Estimates, from a fitted model

Recall: the ML-estimated C_12 of FeAlCu2 (Fm-3m, No. 225) is 102 GPa.